| Formula | Symmetry | Functional | Optical birefringence (λ → ∞) |
|---|---|---|---|
| CrO8STi | #1 | ML-r2SCAN shifted to the HSE06 gap | 0.113 |